Approximate values from a learned model for known or invented materials:

| Compound | Space group | Theory | Direct absorption edge (α = 1 μm⁻¹) [eV] |
|---|---|---|---|
| Sr6Si7H22NO6 | C2/c, no. 15 | ML-r2SCAN+rVV10 shifted to the HSE06 gap | 3.9 |
| TlLiPuBr6 | Cm, no. 8 | ML-r2SCAN+rVV10 shifted to the HSE06 gap | 1.7 |
| Mg6AmO8 | Fm-3m | ML-r2SCAN shifted to the HSE06 gap | 2.8 |
| KGaBr2 | P-42m, no. 111 | ML-r2SCAN+rVV10 shifted to the HSE06 gap | 2.6 |